Q: What does ML-r²SCAN+U give for BaY2Si2Ge2N2O9 (No. 108) (300 K)?
A: The v_median of heat-carrying phonons is 3.13 km/s.

Q: What does ML-r²SCAN+rVV10 give for K2CuSiTe4 (No. 147)?
A: The reflectance at a wavelength of 650 nm is 17.2 %.

Q: What does ML-HSE give for Cd5TeS4 (No. 82)?
A: The predicted SOC-corrected band gap is 1.64 eV.

Task: estimate the ML-r²SCAN+rVV10 result for a neutral Cd vacancy in CdInAlSe4 (I-4) (Cd-rich).
Answer: formation energy without structural relaxation 4.01 eV